| crystal | symmetry | case | method | IP [eV] |
|---|---|---|---|---|
| Rb2Li2GeO4(010) surface | P-1 | from the bulk band edges | ML-r²SCAN | 3.51 |
| CaGa2O(BO3)2 | R-3c | (11-20) surface, from the bulk band edges | ML-HSE06 | 8.68 |
| NaNb3O8(100) surface | Cmcm | from the bulk band edges | ML-HSE06 | 7.89 |
| C6H6N4O3Pb(001) surface | P21/c | from the bulk band edges | ML-HSE06 | 6.73 |
| Ba3Sn2O7 | I4/mmm | (116) surface, from the bulk band edges | ML-HSE06 | 5.42 |
| ZnPt(CS)4 | P42/mcm | (100) surface, from the bulk band edges | ML-HSE06 | 6.93 |
| BaLaMnSnO6 | P21/c | (001) surface, from the bulk band edges | ML-HSE06 | 4.56 |
| CaCO3(001) surface | Pnma | from the bulk band edges | ML-r²SCAN | 5.92 |